Estimates, from a fitted model

# ML-estimated coefficient of linear thermal expansion [10⁻⁶ K⁻¹]; ML-estimated total thermal conductivity [W/(m K)]; ML-estimated enthalpy of formation from the elements [eV/atom]
Sr₂Si₂SbAs₅O₂₁ 7.8, 2.7, -2.11
CrCuSe₄ 11.7, 1.8, -0.42
Cd₂HfO₄ 10.3, 3.2, -2.40
Zr₂Co₁₂Si₂Ge₃C₁₂ 8.5, 13, -0.11
RbAlGeO₄ 11.5, 2.7, -2.61
Y4Ge3O12 4.9, 5.1, -3.09
Ta₀.₉₆Hf₀.₀₄N₀.₉₄ 5.6, 32, -1.21
VP₀.₉₅As₀.₀₅ 10.2, 12, -0.84
Ti₃InAgO 11.9, 2.0, -1.02
Sr₂DyTaO₆ 7.9, 2.5, -3.48
Cd₂GaFeS₅ 8.5, 1.9, -0.75
Mn5Re4SnO24 9.6, 2.4, -1.80
strontium fluorotitanate (SrTiF₆) 10.8, 2.0, -3.83
SrTl₃ 25.0, 27, -0.33
Pd₃Cr₂(SiO₄)₃ 5.5, 6.9, -2.16
Ca₃La₂(GeO₄)₃ 9.5, 2.5, -2.98